Throughout this document, values are a machine-learned model's estimates of what the named functional would produce, not calculations or measurements. Some random noise has been added.

Within ML-predicted HSE06, the binding energy of the complex for neutral pair from neutral constituents (energy cost of separating the pair) for Re on Si's site next to interstitial Zn in diamond cubic Si (Fd-3m) comes to 3.59 eV.
The ML-predicted HSE06 number for the binding energy of the complex for neutral pair from neutral constituents (positive if bound) of a nearest-neighbor Cl_Si–Sb_Si pair in Si is about 1.5 eV.
Method: ML-predicted HSE06; property: overall cluster binding energy (all species neutral, positive when more stable than the fully separated parts); structure: a complex of one vacancy and one In and two Sb on adjoining lattice sites in diamond-cubic Ge (Fd-3m, no. 227); value: 4.1 eV.
Entry for a defect pair of germanium-site gallium and silicon-site strontium in zinc-blende Si0.5Ge0.5 (ordered arrangement of the alloy atoms): ML-predicted HSE06 Eb (neutral pair from neutral constituents, positive if bound) = 1.0 eV.
Next is Al on Si's site next to interstitial Sc in zinc-blende SiGe (F-43m, an ordered alloy), where ML-predicted HSE06 puts the binding energy (positive if they attract) (between neutral defects) at 1.7 eV.
The E_bind for neutral pair from neutral constituents (isolated defects minus complex) for Sb_{Si}-Co_{Si} in Si-I, according to ML-predicted HSE06, is 1.5 eV.
For the B_Ge–C_Ge center in germanium, the ML-predicted HSE06 pair binding energy (positive = bound) for neutral pair from neutral constituents is -0.5 eV.
As for the In_Si–La_Si pair in zinc-blende SiGe (ordered alloy structure), the pairing energy (neutral defects, positive means attraction) with ML-predicted HSE06 comes out at about 0.5 eV.
Note that the ML-predicted HSE06 incremental interstitial binding energy for the O interstitial held at a cluster of four Be substituted next to a vacancy in diamond cubic Si (Fd-3m) (remark: all defects neutral) is about 2.15 eV.
For reference, the ML-predicted HSE06 cumulative binding energy for a vacancy with one P and three Al on neighbouring lattice sites in Ge (remark: all defects neutral) is about 2.8 eV.
As for a dopant-vacancy complex of composition NSV in Ge (remark: all defects neutral), the total cluster binding energy with ML-predicted HSE06 comes out at 4.18 eV.
ML-predicted HSE06 | Pt on Si's site next to interstitial W in diamond cubic Si (Fd-3m) | binding energy for neutral defects (> 0 is attractive) | about 1.81 eV
If you need the capture energy (drop in energy on adding one neutral interstitial to the neutral cluster) for a single Cl interstitial added to the Ga2V cluster in diamond-cubic Ge (Fd-3m), ML-predicted HSE06 gives 3.66 eV.
As for a defect pair of an interstitial Al atom and an interstitial Cr atom in zinc-blende SiGe (ordered alloy phase), the E_b for neutral pair from neutral constituents (> 0 is attractive) with ML-predicted HSE06 comes out at 0.9 eV.
